The following values are all machine-learning estimates of the named functional's results, rather than calculations or measurements. Some random noise has been added.

Entry for a Sr substitutional complexed with a Fe substitutional in Si: estimated HSE06 binding energy (positive if they attract) (between neutral defects) = 1.9 eV.
Estimated HSE06 interstitial binding energy (relative to the existing neutral cluster and a distant neutral interstitial, positive if bound) for one Na atom in an interstitial position bound to the NV cluster in diamond-cubic Ge (Fd-3m): 2.6 eV.
For the vacancy-centred CSbV cluster in diamond-cubic Ge (Fd-3m), the estimated HSE06 cluster binding energy (isolated neutral vacancy and dopants minus the neutral cluster) is about 1.5 eV.
The table lists the estimated HSE06 association energy (neutral defects, energy released on pairing) for W_i–Ti_Si in diamond cubic elemental silicon as about 1.7 eV.
The value we adopt for the estimated HSE06 pair binding energy (> 0 is attractive) for neutral defects of the Ga_Si-Y_Si associate in silicon-I is 0.8 eV.
In this work, the pair binding energy (neutral pair from neutral constituents, energy released on pairing) for a substitutional Cr impurity paired with a substitutional Y impurity in silicon at the estimated HSE06 level is 2.7 eV.
